Every entry in this file is a machine-learned estimate of what the listed functional would return, not a calculated or measured result. Some random noise has been added.

For the Fe-Na pair (Feᵢ–Naᵢ) in InP (indium phosphide), the ML-estimated hybrid DFT (HSE06) pair binding energy (energy released on pairing) for neutral defects is 1.01 eV.
The ML-estimated hybrid DFT (HSE06) data give the binding energy (isolated defects minus complex) for neutral pair from neutral constituents for a F–W defect pair (F_Se–W_i) in 2H-tungsten diselenide (P6_3/mmc) as 2.5 eV.
We report the ML-estimated DFT (r2SCAN) relaxed separation work (lower of the values for leaving the impurity on the film or on the substrate) for the Mg(0001)/V-terminated A15-type V$_{3}$Si(001) interface after the addition of 3.7 B atoms per square nanometre (remark: not checked against measurements) as about 2.37 J/m^2.
Here the binding energy (positive if they attract) (between neutral defects) for interstitial Cl next to interstitial vanadium in wurtzite BeO (P63mc) is given by ML-estimated hybrid DFT (HSE06) as 5.0 eV.
Going by ML-estimated DFT (r2SCAN), the best-site segregation energy for the Pt (fcc)/Si(001) interface with an interstitial Fe atom (remark: an idealized interface) should be about -1.6 eV.
In this work, the interfacial work of separation (both surfaces relaxed, impurity retained by the one that binds it more strongly) for fluorite-type NiSi$_{2}$(110) coated with TiN(001), with 11.0 atoms/nm² of N at the boundary (remark: not checked against measurements) at the ML-estimated DFT (r2SCAN) level is about 0.2 J/m^2.
The ML-estimated hybrid DFT (HSE06) functional places the binding energy (positive if they attract) (between neutral defects) for a defect pair of an interstitial Sc atom and Be substituting for Ga in zincblende GaSb (F-43m) at about 1.43 eV.
Going by ML-estimated DFT (r2SCAN), the segregation energy (minimum dopant energy over interface sites minus its energy within the semiconductor) for Ga occupying one Si site where Mg meets SiGe(110) (remark: an idealized interface) should be -0.6 eV.
For the association energy (neutral pair from neutral constituents, energy cost of separating the pair) for the Zn–H complex (Zn_i–H_i) in zinc-blende SiGe (ordered alloy structure), the ML-estimated hybrid DFT (HSE06) value is 1.2 eV.
ML-estimated r2SCAN+rVV10 puts the film-substrate work of separation (including relaxation, with the impurity remaining on the surface where it is more stable) for the Au(111)/monoclinic tungsten trioxide-type WO$_{3}$(001) interface with F at a coverage of 1/2 ML (remark: this method failed a lab check: a work of adhesion's change between two substrates) at about 0.9 J/m^2.
The table lists the ML-estimated DFT (r2SCAN) relaxed film-substrate work of separation for cubic perovskite-type KTaO$_{3}$(110) covered first with B at an areal density of 13.4 nm^-2 and then with Ni(111) (remark: not checked against measurements) as 1.4 J/m^2.
The ML-estimated r2SCAN+rVV10 number for the relaxed work of adhesion of a film of Ga(010) on molybdenum disilicide-type WSi$_{2}$(101) with F impurities at 1.2e15 cm⁻² at the interface (remark: this method has passed no lab check, and failed one on pairs that react) is about 0.3 J/m^2.
Checked the ML-estimated hybrid DFT (HSE06) pairing energy (neutral pair from neutral constituents, energy cost of separating the pair) for interstitial C next to interstitial Cl in 2H-MoS2 (P63/mmc) and got about 1.3 eV.
The film-substrate work of separation (including relaxation, with the impurity remaining on the surface where it is more stable) that ML-estimated r2SCAN+rVV10 assigns to Ni(111) in contact with rock salt-type VN(110) across an interface containing 8.4 atoms of C per square nanometre (remark: this method has passed no lab check, and failed one on pairs that react) is 4.1 J/m^2.
